Machine-learning estimates, not calculations

With ML-predicted HSE06, we obtain for the nearest-neighbour pair of a single Fe interstitial and Al substituting for Si in 4H-SiC [P63mc] (remark: shallow levels aren't counted) a 0/-1 thermodynamic level (from VBM) of 2.72 eV.